Q: What does ML-r2SCAN with HSE06's shift give for amorphous Si87Zr13 oxynitride with 56% N (remark: a learned potential made the glass; this method failed a lab check)?
A: The predicted Tauc gap is 3.74 eV.

Task: estimate the ML-DFT (r2SCAN) result for the (100) face of La10Ti4O3 (I4/mmm).
Answer: work function 2.72 eV

Q: What does ML-r2SCAN+rVV10 with HSE06 band edges give for the P6_3mc CdSe(11-20)/I-42d ZnGeP2(110) heterojunction?
A: The valence-band edge of CdSe above that of ZnGeP2 is -0.64 eV.

Task: estimate the ML-r2SCAN+rVV10 result for two-layer LaI2 (remark: this method failed a lab check).
Answer: W_sep 0.211 J/m2